Machine-learning estimates, not calculations

cuprite (Cu2O), pair made of a Zr atom occupying a Cu lattice site and a N atom occupying an O lattice site (Zr_{Cu}–N_{O}) by estimated hybrid DFT (HSE06) (remark: shallow levels aren't counted) → transition level above valence band (+1/0) 0.13 eV
wurtzite GaN [P63mc], F on N's site next to Ti on Ga's site by ML-hybrid DFT (HSE06) (remark: shallow levels aren't counted) → transition level above valence band (+2/+1) 2.27 eV
rutile TiO2 [P42/mnm, #136], pair made of a Fe interstitial and a S atom occupying an O lattice site (Fe_{i}–S_{O}) by ML-predicted hybrid DFT (HSE06) (remark: shallow levels aren't counted) → transition level above valence band (+2/+1) 2.05 eV
m-HfO2, pair made of a Lu atom occupying a Hf lattice site and an As atom occupying an O lattice site (Lu_{Hf}–As_{O}) by ML-predicted hybrid DFT (HSE06) (remark: shallow levels aren't counted) → transition level above valence band (+6/+4) 1.1 eV
zinc-blende AlAs [F-43m], B on Al's site next to Fe on Al's site by estimated hybrid DFT (HSE06) (remark: shallow levels aren't counted) → transition level above valence band (0/-1) 1.02 eV
wurtzite AlN [P63mc, #186], pair made of a Mn atom occupying an Al lattice site and a Li atom occupying an Al lattice site (Mn_{Al}–Li_{Al}) by ML-estimated hybrid DFT (HSE06) (remark: shallow levels aren't counted) → transition level above valence band (+1/0) 0.75 eV
BN [F-43m, #216], pair made of a Nb atom occupying a B lattice site and a Na atom occupying a B lattice site (Nb_{B}–Na_{B}) by surrogate hybrid DFT (HSE06) (remark: shallow levels aren't counted) → transition level above valence band (0/-1) 4.05 eV
A-type La2O3, pair made of a Cl atom occupying an O lattice site and an Ag atom occupying a La lattice site (Cl_{O}–Ag_{La}) by ML-hybrid DFT (HSE06) (remark: shallow levels aren't counted) → transition level above valence band (+1/-1) 1.15 eV
β-SiC, pair made of a Mn interstitial and a Te atom occupying a Si lattice site (Mn_{i}–Te_{Si}) by surrogate hybrid DFT (HSE06) (remark: shallow levels aren't counted) → transition level above valence band (+4/+3) 0.16 eV
sapphire (Al2O3), pair made of a W atom occupying an Al lattice site and a C atom occupying an Al lattice site (W_{Al}–C_{Al}) by surrogate hybrid DFT (HSE06) (remark: shallow levels aren't counted) → transition level above valence band (-2/-3) 6.32 eV
monoclinic ZrO2 [P21/c, #14], pair made of a Na interstitial and a F interstitial (Na_{i}–F_{i}) by estimated hybrid DFT (HSE06) (remark: shallow levels aren't counted) → transition level above valence band (+1/0) 1.11 eV
cubic Sc2O3 [Ia-3, #206], pair made of a Be atom occupying a Sc lattice site and an As atom occupying a Sc lattice site (Be_{Sc}–As_{Sc}) by estimated hybrid DFT (HSE06) (remark: shallow levels aren't counted) → transition level above valence band (+3/+2) 0.5 eV
quartz (SiO2) [P3221, #154], pair made of a Cu interstitial and a Te atom occupying an O lattice site (Cu_{i}–Te_{O}) by surrogate hybrid DFT (HSE06) (remark: shallow levels aren't counted) → transition level above valence band (+1/-1) 5.63 eV
monoclinic Ga2O3, pair made of an Ag atom occupying a Ga lattice site and an Ag atom occupying a Ga lattice site (Ag_{Ga}–Ag_{Ga}) by surrogate hybrid DFT (HSE06) (remark: shallow levels aren't counted) → transition level above valence band (-1/-2) 1.95 eV
rutile GeO2, pair made of interstitial O and a Na interstitial (O_{i}–Na_{i}) by surrogate hybrid DFT (HSE06) (remark: shallow levels aren't counted) → transition level above valence band (+1/-1) 2.51 eV
β-Si3N4 [P63/m], Na on Si's site next to O on N's site by ML-predicted hybrid DFT (HSE06) (remark: shallow levels aren't counted) → transition level above valence band (+1/0) 0.45 eV
cubic CdTe, pair made of a Mo atom occupying a Cd lattice site and a Ge atom occupying a Cd lattice site (Mo_{Cd}–Ge_{Cd}) by estimated hybrid DFT (HSE06) (remark: shallow levels aren't counted) → transition level above valence band (+2/0) 0.83 eV
HfZrO4 [Pc, #7], pair made of an Y atom occupying a Hf lattice site and an As atom occupying a Hf lattice site (Y_{Hf}–As_{Hf}), an ordered alloy by surrogate hybrid DFT (HSE06) (remark: shallow levels aren't counted) → transition level above valence band (+1/0) 0.59 eV
wurtzite ZnO, pair made of a Te atom occupying an O lattice site and a Lu atom occupying a Zn lattice site (Te_{O}–Lu_{Zn}) by surrogate hybrid DFT (HSE06) (remark: shallow levels aren't counted) → transition level above valence band (+2/+1) 0.17 eV
zincblende GaP [F-43m, #216], pair made of a Be interstitial and a N atom occupying a P lattice site (Be_{i}–N_{P}) by surrogate hybrid DFT (HSE06) (remark: shallow levels aren't counted) → transition level above valence band (+2/0) 1.05 eV
zincblende GaAs [F-43m, #216], pair made of a Ti atom occupying a Ga lattice site and a Ti atom occupying a Ga lattice site (Ti_{Ga}–Ti_{Ga}) by surrogate hybrid DFT (HSE06) (remark: shallow levels aren't counted) → transition level above valence band (+2/+1) 0.33 eV
rhombohedral perovskite LaAlO3, pair made of a Si atom occupying an Al lattice site and a Be atom occupying an Al lattice site (Si_{Al}–Be_{Al}) by estimated hybrid DFT (HSE06) (remark: shallow levels aren't counted) → transition level above valence band (+1/0) 0.62 eV
InGaZnO4 [P2/m, #10], pair made of a W atom occupying an In lattice site and a Ca atom occupying a Zn lattice site (W_{In}–Ca_{Zn}), an ordered alloy by surrogate hybrid DFT (HSE06) (remark: shallow levels aren't counted) → transition level above valence band (+3/+2) 2.05 eV
zincblende ZnS, pair made of a Be interstitial and a Ba atom occupying a Zn lattice site (Be_{i}–Ba_{Zn}) by surrogate hybrid DFT (HSE06) (remark: shallow levels aren't counted) → transition level above valence band (+2/0) 2.56 eV
CuAu-I ordered InGaAs2 [P-4m2], Li on Ga's site next to a vacancy of Ga, an ordered alloy by ML-hybrid DFT (HSE06) (remark: shallow levels aren't counted) → transition level above valence band (-1/-2) 0.52 eV
hafnon (HfSiO4), pair made of a Co interstitial and a W atom occupying a Hf lattice site (Co_{i}–W_{Hf}) by ML-predicted hybrid DFT (HSE06) (remark: shallow levels aren't counted) → transition level above valence band (-1/-2) 5.9 eV
diamond cubic Si [Fd-3m], Br on Si's site next to interstitial Ni by estimated hybrid DFT (HSE06) (remark: shallow levels aren't counted) → transition level above valence band (+2/+1) 0.41 eV
rutile SnO2 [P42/mnm, #136], pair made of a Mn interstitial and a C atom occupying an O lattice site (Mn_{i}–C_{O}) by ML-predicted hybrid DFT (HSE06) (remark: shallow levels aren't counted) → transition level above valence band (+3/+2) 1.85 eV
rocksalt MgO, pair made of a Se atom occupying an O lattice site and an In atom occupying a Mg lattice site (Se_{O}–In_{Mg}) by ML-hybrid DFT (HSE06) (remark: shallow levels aren't counted) → transition level above valence band (0/-1) 6.31 eV
zinc-blende SiGe [F-43m], Al on Ge's site next to a vacancy of Si, an ordered alloy by ML-predicted hybrid DFT (HSE06) (remark: shallow levels aren't counted) → transition level above valence band (0/-1) 0.4 eV
cubic diamond (C), pair made of a Li interstitial and a substitutional Mg atom (Li_{i}–Mg_{C}) by estimated hybrid DFT (HSE06) (remark: shallow levels aren't counted) → transition level above valence band (0/-1) 2.11 eV
wurtzite BeO [P63mc, #186], pair made of a Zn atom occupying a Be lattice site and a B atom occupying a Be lattice site (Zn_{Be}–B_{Be}) by ML-hybrid DFT (HSE06) (remark: shallow levels aren't counted) → transition level above valence band (+2/+1) 0.63 eV